TiRh₆Ge [P4/mmm, no. 123]
functional: ML-r2SCAN meta-GGA
ε″ (interband, 5 eV): 7.25

V₆GeTi [Pm3̄, no. 200]
functional: ML-r2SCAN meta-GGA
ε″ (interband, 5 eV): 9.7

AlCu₃SiGeMo₂ [Imma, no. 74]
functional: ML-r2SCAN meta-GGA
ε″ (interband, 5 eV): 12.0

IrZn₂Ge [P6₃/mmc, no. 194]
functional: ML-r2SCAN meta-GGA
ε″ (interband, 5 eV): 11.5

AgCu₇ [Fm3̄m, no. 225]
functional: ML-r2SCAN meta-GGA
ε″ (interband, 5 eV): 5.89

Y₃NiOs₂Al₃ [P6̄2m, no. 189]
functional: ML-r2SCAN meta-GGA
ε″ (interband, 5 eV): 6.97

Hf4Al6Ga3Pt3 [Pmmm]
functional: ML-r2SCAN meta-GGA
ε″ (interband, 5 eV): 11.0

TiHf₃C [Pnma, no. 62]
functional: ML-r2SCAN meta-GGA
ε″ (interband, 5 eV): 8.16